# ML estimates for known or invented materials

When 1L-MoSi2N4/NbN(100) is calculated with ML-r2SCAN+rVV10, the unrelaxed interfacial cleavage energy is 0.66 J/m2.

We ran ML-DFT (r2SCAN) on CuGaGe13Si17 (space group No. 6) and found that its predicted bandgap is 0.03 eV.